Estimates from a network trained on simulations for materials that may not exist.

[ML-r²SCAN+rVV10] C2H12Br4HgN2O in P2_1/m, monoclinic: hole eff. mass = 3 m0